Surrogate-model predictions

Calculations on Be on Si's site next to vanadium (V, which isn't a vacancy) on Si's site in 4H-SiC (P63mc) with estimated HSE06 hybrid DFT (remark: shallow levels aren't counted) yield a transition level ε(−2/−3) measured down from the CBM of 0.02 eV.
With surrogate HSE06 hybrid DFT, we obtain for the C-Al pair (C_i–Al_Si) in beta-Si3N4 (remark: shallow levels aren't counted) a transition level ε(−1/−2) measured down from the CBM of 1.56 eV.
With ML-estimated HSE06 hybrid DFT, we obtain for the vacancy-In pair (Vac_Hf–In_Hf) in monoclinic HfO2 (#14) (remark: shallow levels aren't counted) a transition level ε(−1/−3) measured down from the CBM of 3.57 eV.
With ML-HSE06 hybrid DFT, we obtain for the O-I pair (O_i–I_O) in monoclinic ZrO2 (remark: shallow levels aren't counted) a transition level ε(+3/+1) measured down from the CBM of 4.17 eV.
Calculations on B on Al's site next to P on Al's site in alpha-Al2O3 (R-3c) with ML-HSE06 hybrid DFT (remark: shallow levels aren't counted) yield a transition level ε(+3/+2) measured down from the CBM of 8.08 eV.
Calculations on Ca on Si's site next to Se on O's site in Si2N2O (Cmc21) with ML-estimated HSE06 hybrid DFT (remark: shallow levels aren't counted) yield a transition level ε(+3/+2) measured down from the CBM of 5.91 eV.
With surrogate HSE06 hybrid DFT, we obtain for the Ga-Mo pair (Ga_i–Mo_Ga) in beta-Ga2O3 (#12) (remark: shallow levels aren't counted) a transition level ε(+5/+4) measured down from the CBM of 3.01 eV.
Calculations on the Sr-Re pair (Sr_Hf–Re_Hf) in ordered Hf0.5Zr0.5O2 (#7) (ordered alloy phase) with ML-HSE06 hybrid DFT (remark: shallow levels aren't counted) yield a transition level ε(−4/−5) measured down from the CBM of 0.23 eV.
With surrogate HSE06 hybrid DFT, we obtain for the vacancy-Ge pair (Vac_Hf–Ge_Si) in hafnon (HfSiO4) (remark: shallow levels aren't counted) a transition level ε(−4/−6) measured down from the CBM of 0.41 eV.
With ML-estimated HSE06 hybrid DFT, we obtain for the La-W pair (La_i–W_La) in A-type La2O3 (remark: shallow levels aren't counted) a transition level ε(+6/+5) measured down from the CBM of 3.12 eV.
With estimated HSE06 hybrid DFT, we obtain for the Li-Si pair (Li_i–Si_O) in cubic In2O3 (remark: shallow levels aren't counted) a transition level ε(+1/0) measured down from the CBM of 0.45 eV.
Calculations on the Na-Cr pair (Na_i–Cr_i) in Si-I with ML-estimated HSE06 hybrid DFT (remark: shallow levels aren't counted) yield a transition level ε(+2/+1) measured down from the CBM of 0.48 eV.
With estimated HSE06 hybrid DFT, we obtain for the In-Cu pair (In_C–Cu_C) in C (#227) (remark: shallow levels aren't counted) a transition level ε(+2/+1) measured down from the CBM of 5.03 eV.
With estimated HSE06 hybrid DFT, we obtain for the Si-Na pair (Si_Al–Na_Al) in w-AlN (remark: shallow levels aren't counted) a transition level ε(+1/0) measured down from the CBM of 4.84 eV.
With estimated HSE06 hybrid DFT, we obtain for the Li-K pair (Li_i–K_Ga) in wurtzite GaN (remark: shallow levels aren't counted) a transition level ε(+1/0) measured down from the CBM of 2.49 eV.
With ML-estimated HSE06 hybrid DFT, we obtain for the N-P pair (N_i–P_Se) in zinc-blende ZnSe (#216) (remark: shallow levels aren't counted) a transition level ε(0/−1) measured down from the CBM of 1.01 eV.
Calculations on the K-S pair (K_i–S_O) in quartz-type GeO2 with surrogate HSE06 hybrid DFT (remark: shallow levels aren't counted) yield a transition level ε(+2/+1) measured down from the CBM of 4.52 eV.
Calculations on C on Ge's site next to Pd on Ge's site in diamond-cubic Ge (Fd-3m) with ML-estimated HSE06 hybrid DFT (remark: shallow levels aren't counted) yield a transition level ε(0/−1) measured down from the CBM of 0.28 eV.
With ML-predicted HSE06 hybrid DFT, we obtain for the N-C pair (N_S–C_Mo) in 2H-MoS2 (#194) (remark: shallow levels aren't counted) a transition level ε(0/−1) measured down from the CBM of 1.14 eV.
Calculations on the Na-P pair (Na_i–P_O) in α-quartz SiO2 (#154) with ML-HSE06 hybrid DFT (remark: shallow levels aren't counted) yield a transition level ε(+1/0) measured down from the CBM of 4.82 eV.
Calculations on S on As's site next to Zr on Ga's site in zinc-blende GaAs (F-43m) with estimated HSE06 hybrid DFT (remark: shallow levels aren't counted) yield a transition level ε(+2/0) measured down from the CBM of 0.32 eV.
With ML-HSE06 hybrid DFT, we obtain for Ge on Sn's site next to interstitial N in rutile SnO2 (P42/mnm) (remark: shallow levels aren't counted) a transition level ε(+2/+1) measured down from the CBM of 1.41 eV.
With estimated HSE06 hybrid DFT, we obtain for a N vacancy defect complexed with Cu at the B position in zinc-blende BN (remark: shallow levels aren't counted) a transition level ε(−1/−2) measured down from the CBM of 0.15 eV.